Q: What does ML-r2SCAN+rVV10 give for CaTi6PbO in P42/nnm?
A: The predicted band gap is 0.0 eV.

Q: What does ML-HSE06 give for the Hf_Pr defect in Pr2(HPO3)3·H2O in P21/c (remark: further charges may be stable; 4f levels left out)?
A: The transition level above valence band (0/-1) is 6.5 eV.